C8H24Ge2InP (P-1) was studied in ML-GW (G₀W₀@r2SCAN), where its predicted VBM–CBM gap equals 6.17 eV.
PdY6Zn (I4/mmm) was studied in ML-hybrid DFT (HSE06), where its predicted VBM–CBM gap equals 0.00 eV.
H3O9P3Tl2 (P6_3/m) was studied in ML-hybrid DFT (HSE06), where its predicted VBM–CBM gap equals 5.75 eV.
Within ML-hybrid DFT (HSE06), Br5Cs8I3 (R-3m) is found to have a predicted VBM–CBM gap of 5.04 eV.
MgO40Pb9W10 (I-4) was studied in ML-DD-r2SCANH with spin-orbit coupling, where its predicted VBM–CBM gap equals 4.84 eV.
Within ML-HSE06+D3, AlCs2GaSe4 (C2/c) is found to have a predicted VBM–CBM gap of 3.20 eV.
Within ML-hybrid DFT (HSE06), Sr9Ni3Ga8O36 (R3) is found to have a predicted VBM–CBM gap of 2.45 eV.
C13NNa13O6 (P-1) was studied in ML-hybrid DFT (HSE06), where its predicted VBM–CBM gap equals 3.48 eV.
GaLiSTe5Zn4 (P-1) was studied in ML-QSGW, where its predicted VBM–CBM gap equals 2.99 eV.
Within ML-hybrid DFT (HSE06), Ba3ScB9O18 (P63/m) is found to have a predicted VBM–CBM gap of 7.00 eV.
Br2Cl3IRb6 (C2/m) was studied in ML-hybrid DFT (HSE06), where its predicted VBM–CBM gap equals 5.10 eV.
Au6MgNi2 (P4_2/mnm) was studied in ML-hybrid DFT (HSE06), where its predicted VBM–CBM gap equals 0.00 eV.